Estimates from a network trained on simulations for materials that may not exist (not first-principles results).

Formula  Space group  Method  Crystallographic density Dx [g/cm3]
Sc2Ca3Te6  C2/m  ML-r2SCAN+rVV10  4.63
RhCoGa6  Pmm2, no. 25  ML-r2SCAN  7.84
C7H11ClCuN2Te  P-1, no. 2  ML-r2SCAN+rVV10  2.30
La7Y9Ni7Pd9Pb  P-6m2, no. 187  ML-r2SCAN  7.45